Output of a DFT surrogate for materials that may not exist.

## hexagonal Cs3Cr2Br9 (#194), temp. 300 K
ML-r²SCAN+U+rVV10 results
percentage of the inverse lifetime of heat-carrying phonons due to four-phonon collisions: 12.6